{"compound": "Ti₀.₃₄Si₀.₂₆Ta₀.₂₁Ge₀.₁₉O₂.₁₀₅ glass", "method": "ML-DFT-r2SCAN", "remark": "a learned potential made the glass", "static dielectric constant ε0": 11.0}
{"compound": "B₀.₄₉Al₀.₃₁Ca₀.₂O₁.₄ glass", "method": "ML-DFT-r2SCAN", "remark": "a learned potential made the glass", "static dielectric constant ε0": 6.85}
{"compound": "B₀.₇₇Ta₀.₁₆Y₀.₀₇O₁.₆₆ glass", "method": "ML-DFT-r2SCAN", "remark": "a learned potential made the glass", "static dielectric constant ε0": 6.56}
{"compound": "amorphous Co65Si35 oxynitride with 16% N", "method": "ML-DFT-r2SCAN", "remark": "a learned potential made the glass", "static dielectric constant ε0": 9.5}
{"compound": "amorphous Sr78Mo22 oxide", "method": "ML-DFT-r2SCAN", "remark": "a learned potential made the glass", "static dielectric constant ε0": 13.4}
{"compound": "amorphous Ga61Ge22W17 oxide", "method": "ML-DFT-r2SCAN", "remark": "a learned potential made the glass", "static dielectric constant ε0": 9.4}
{"compound": "B₀.₅Si₀.₂₇Sr₀.₂₃O₁.₅₂ glass", "method": "ML-DFT-r2SCAN", "remark": "a learned potential made the glass", "static dielectric constant ε0": 6.30}
{"compound": "Y₀.₁₁Si₀.₆₇H₀.₂₂ glass (2.053 g/cc)", "method": "ML-DFT-r2SCAN", "remark": "a learned potential made the glass", "static dielectric constant ε0": 14.4}
{"compound": "Nb₀.₇₅Al₀.₂₅O₂.₂₅ glass", "method": "ML-DFT-r2SCAN", "remark": "a learned potential made the glass", "static dielectric constant ε0": 17.7}
{"compound": "B₀.₇La₀.₁₅Nb₀.₁₅O₁.₆₅ glass", "method": "ML-DFT-r2SCAN", "remark": "a learned potential made the glass", "static dielectric constant ε0": 9.2}
{"compound": "Ge₀.₁Sb₀.₂₇Se₀.₆₃ glass", "method": "ML-DFT-r2SCAN", "remark": "a learned potential made the glass", "static dielectric constant ε0": 18.1}
{"compound": "amorphous Sn52B37Si11 oxide", "method": "ML-DFT-r2SCAN", "remark": "a learned potential made the glass", "static dielectric constant ε0": 9.4}
{"compound": "Si₀.₅₉Zr₀.₃₅Mg₀.₀₆O₁.₉₄ glass", "method": "ML-DFT-r2SCAN", "remark": "a learned potential made the glass", "static dielectric constant ε0": 8.4}
{"compound": "Zn₀.₇₅Mg₀.₂₅O glass", "method": "ML-DFT-r2SCAN", "remark": "a learned potential made the glass", "static dielectric constant ε0": 11.2}
{"compound": "amorphous Hf66Mg20La9Nb5 oxide", "method": "ML-DFT-r2SCAN", "remark": "a learned potential made the glass", "static dielectric constant ε0": 19.2}
{"compound": "amorphous Fe71Si29 oxide", "method": "ML-DFT-r2SCAN", "remark": "a learned potential made the glass", "static dielectric constant ε0": 10.0}
{"compound": "Al₀.₄₆Hf₀.₃₂Y₀.₁₄Si₀.₀₈O₁.₇ glass", "method": "ML-DFT-r2SCAN", "remark": "a learned potential made the glass", "static dielectric constant ε0": 12.8}
{"compound": "amorphous Si54Hf46 oxide", "method": "ML-DFT-r2SCAN", "remark": "a learned potential made the glass", "static dielectric constant ε0": 8.5}
{"compound": "Ge₀.₄Sb₀.₃₅Se₀.₂₅ glass", "method": "ML-DFT-r2SCAN", "remark": "a learned potential made the glass", "static dielectric constant ε0": 30.3}
{"compound": "Zn₀.₃₇Sn₀.₁₃Te₀.₅ glass", "method": "ML-DFT-r2SCAN", "remark": "a learned potential made the glass", "static dielectric constant ε0": 21.2}
{"compound": "La₀.₇₄Ta₀.₂₆O₁.₇₆ glass", "method": "ML-DFT-r2SCAN", "remark": "a learned potential made the glass", "static dielectric constant ε0": 24.1}
{"compound": "Ti₀.₆₃W₀.₂₇Si₀.₁O₂.₂₇ glass", "method": "ML-DFT-r2SCAN", "remark": "a learned potential made the glass", "static dielectric constant ε0": 17.7}
{"compound": "La₀.₇₃Si₀.₂₇O₁.₆₃₅ glass", "method": "ML-DFT-r2SCAN", "remark": "a learned potential made the glass", "static dielectric constant ε0": 20.0}
{"compound": "Nb₀.₇₃Ti₀.₂₇ glass (2.591 g/cc)", "method": "ML-DFT-r2SCAN", "remark": "a learned potential made the glass", "static dielectric constant ε0": 17.6}
{"compound": "As₀.₃₆Se₀.₆₄ glass", "method": "ML-DFT-r2SCAN", "remark": "a learned potential made the glass", "static dielectric constant ε0": 10.9}
{"compound": "SiBYOxNy glass (Si:B:Y = 66:19:15, O:N = 80:20)", "method": "ML-DFT-r2SCAN", "remark": "a learned potential made the glass", "static dielectric constant ε0": 6.52}
{"compound": "amorphous Se81P14Al5 oxide", "method": "ML-DFT-r2SCAN", "remark": "a learned potential made the glass", "static dielectric constant ε0": 8.9}
{"compound": "In₀.₄₈Sn₀.₃Ga₀.₂₂O₁.₆₅ glass", "method": "ML-DFT-r2SCAN", "remark": "a learned potential made the glass", "static dielectric constant ε0": 14.9}
{"compound": "Si₀.₉₂Sc₀.₀₈O₁.₉₆ glass", "method": "ML-DFT-r2SCAN", "remark": "a learned potential made the glass", "static dielectric constant ε0": 4.26}
{"compound": "Ti₀.₇₉La₀.₂₁O₁.₈₉₅ glass", "method": "ML-DFT-r2SCAN", "remark": "a learned potential made the glass", "static dielectric constant ε0": 29.8}
{"compound": "Hf₀.₄₇Al₀.₃₄Zr₀.₁₄Si₀.₀₅O₁.₈₃ glass", "method": "ML-DFT-r2SCAN", "remark": "a learned potential made the glass", "static dielectric constant ε0": 15.5}
{"compound": "SiYOxNy glass (Si:Y = 86:14, O:N = 67:33)", "method": "ML-DFT-r2SCAN", "remark": "a learned potential made the glass", "static dielectric constant ε0": 7.27}